Estimates from a network trained on simulations for known or invented materials (not simulated directly).

| crystal | symmetry | system | functional | result |
|---|---|---|---|---|
| DyMnSi (dysprosium manganese silicide) | Pnma, no. 62 | - | ML-r2SCAN meta-GGA | elastic constant (C11) 156 GPa |
| Ca3LaAl2Cd6In8 | P-4m2, no. 115 | - | ML-r2SCAN meta-GGA | unscreened plasma energy of free electrons 3.93 eV |
| SrSi6C4N4 | Imm2, no. 44 | T = 300 K | ML-r2SCAN meta-GGA | frequency below which heat is carried (50%) 210 cm-1 |
| Cs2PaIrO6 | Fm-3m | - | ML-r2SCAN meta-GGA | spin polarisation at Fermi level -97 % |
| melilite-type Sr2MnSi2O7 | - | (110)-oriented surface | ML-r2SCAN+U | filled surface states above valence top 0.343 eV |
| Rb2BaH2F2 | I4/mmm, no. 139 | - | ML-r2SCAN meta-GGA | r2SCAN gap without the coupling 3.39 eV |
| MnV4FeTeSO16 | P-43n, no. 218 | - | ML-r2SCAN+U and HSE06 | ionic permittivity 9.0 |
| Y-Pd-In compound YPd4In | Cmmm, no. 65 | - | ML-r2SCAN meta-GGA | reflectance (450 nm) 49.4 % |